{"formula": "amorphous SiO2/HfO2 with a mixed-oxide dipole layer (50% Lu, 50% V)", "xc": "ML-r²SCAN", "remark": "a learned potential made the glass; this method failed a lab check; the HfO2 is largely crystalline", "threshold voltage shift [V]": -0.120}
{"formula": "SrPbSn", "sg": "No. 10", "xc": "ML-r2SCAN+rVV10", "shear modulus [GPa]": 19.5}
{"formula": "Al0.4375Ga0.5625As0.5P0.5/germanium, coherently strained to (110)-oriented GaAs", "xc": "ML-HSE06+SOC", "remark": "this method failed a lab check", "valence band discontinuity ΔEv (positive if higher in the first layer) [eV]": -1.05}
{"formula": "Ba3Ta4O12F2", "sg": "No. 166", "xc": "ML-r²SCAN", "formation energy [eV atom⁻¹]": -3.41}